Estimates from a network trained on simulations for real and hypothetical materials (not calculations).

Ba₃Co₃Cu₈As₄Ru₂O₃₀ [C2/c] | ML-r2SCAN+U | spacing of the two lowest conduction bands in the spin channel of the CBM 0.0 eV